Surrogate-model predictions

Task: estimate the ML-HSE06 result for substitutional Ga on the Si site paired with substitutional Se on the Si site (Ga_Si–Se_Si) in 4H-SiC.
Answer: pairing energy (isolated defects minus complex) for neutral pair from neutral constituents 2.53 eV

Task: estimate the surrogate HSE06 result for substitutional Ga on the Ca site paired with substitutional Na on the Ca site (Ga_Ca–Na_Ca) in cubic CaF2.
Answer: pairing energy (isolated defects minus complex) for (Ga_Ca–Na_Ca)[2−] formed from Ga_Ca[−] + Na_Ca[−] -0.27 eV

Q: What does ML-predicted HSE06 give for La on Zn's site next to interstitial vanadium (V, which isn't a vacancy) in InGaZnO4 in P2/m (an ordered alloy)?
A: The pairing energy (isolated defects minus complex) for (La_Zn–vanadium_i)[+] formed from La_Zn[+] + vanadium_i[0] is 0.24 eV.

Task: estimate the ML-estimated HSE06 result for substitutional Be on the Zr site paired with substitutional Ti on the Zr site (Be_Zr–Ti_Zr) in monoclinic ZrO2.
Answer: pairing energy (isolated defects minus complex) for (Be_Zr–Ti_Zr)[0] formed from Be_Zr[0] + Ti_Zr[0] 0.42 eV

Q: What does estimated HSE06 give for Cl on O's site next to P on O's site in cubic Y2O3 in Ia-3?
A: The pairing energy (isolated defects minus complex) for neutral pair from neutral constituents is 2.95 eV.

Task: estimate the surrogate HSE06 result for Ti on Zr's site next to interstitial Mn in ZrSiO4 in I41/amd.
Answer: pairing energy (isolated defects minus complex) for (Ti_Zr–Mn_i)[3+] formed from Ti_Zr[0] + Mn_i[3+] 0.68 eV

Task: estimate the ML-estimated HSE06 result for a Be substitutional paired with a Se substitutional (Be_Si–Se_Si) in diamond cubic Si in #227.
Answer: pairing energy (isolated defects minus complex) for neutral pair from neutral constituents 3.55 eV

Q: What does ML-estimated HSE06 give for substitutional Al on the Zr site paired with substitutional Lu on the Zr site (Al_Zr–Lu_Zr) in HfZrO4 in #7 (an ordered alloy)?
A: The pairing energy (isolated defects minus complex) for (Al_Zr–Lu_Zr)[2−] formed from Al_Zr[−] + Lu_Zr[−] is -0.05 eV.